Surrogate-model predictions

Within surrogate r²SCAN+rVV10, cubic LaZn(110) on monoclinic SrBiO₃(10-1) (remark: this method failed a lab check: work of separation) is found to have a work of separation of 3.83 J/m².

cubic SiC₂N₄(111) on cubic InSb(111)A was studied in surrogate r²SCAN+rVV10, where its work of separation equals 0.96 J/m².

Within surrogate r²SCAN+rVV10, P-62m Pd2Si(10-10) on Fm-3m Rb2TeCl6(111) (remark: this method failed a lab check: work of separation) is found to have a work of separation of 0.49 J/m².

D03-ordered Fe₃Al(100) on cubic Laves phase MgCu₂(111) was studied in surrogate r²SCAN+rVV10, where its work of separation equals 3.17 J/m².

cubic HfW₂(111) on cubic YMg(100) was studied in surrogate r²SCAN+rVV10, where its work of separation equals 3.36 J/m².

Cu3Au-type NbIr₃(111) on tetragonal Ta₅Si₃(101) was studied in surrogate r²SCAN+rVV10, where its work of separation equals 5.13 J/m².

CuAu-type NbIr(100) on hexagonal TaSi₂(10-10) was studied in surrogate r²SCAN+rVV10, where its work of separation equals 4.56 J/m².

Within surrogate r²SCAN+rVV10, antifluorite Rh₂P(111) on cubic GaAs(111)A (remark: this method failed a lab check: work of separation) is found to have a work of separation of 1.86 J/m².

Within surrogate r²SCAN+rVV10, Cu3Au-type HfIr₃(100) on tetragonal FePt(001) is found to have a work of separation of 7.1 J/m².

Within surrogate r²SCAN+rVV10, high-temperature BaSiO₃(001) on orthorhombic Ag₂O₃(010) is found to have a work of separation of 1.26 J/m².

Pm-3m K3OI(100) on P63/mmc BN(0001) was studied in surrogate r²SCAN+rVV10, where its work of separation equals 0.33 J/m².

Within surrogate r²SCAN+rVV10, P-6m2 ZrTe(10-11) on P4/mmm PdHg(101) is found to have a work of separation of 2.22 J/m².

Within surrogate r²SCAN+rVV10, cubic TiW(111) [bcc (111)] on cubic ZnS(111)A (remark: this method failed a lab check: work of separation) is found to have a work of separation of 2.79 J/m².

body-centered cubic W(110) on orthorhombic ZnSb(001) was studied in surrogate r²SCAN+rVV10 (remark: this method failed a lab check: work of separation), where its work of separation equals 2.38 J/m².

cubic TiW(100) [bcc (100)] on TaN(10-10) [P-6m2] was studied in surrogate r²SCAN+rVV10, where its work of separation equals 3.57 J/m².

cubic YPd₃(111) on NaCl-type InTe(111) was studied in surrogate r²SCAN+rVV10, where its work of separation equals 2.06 J/m².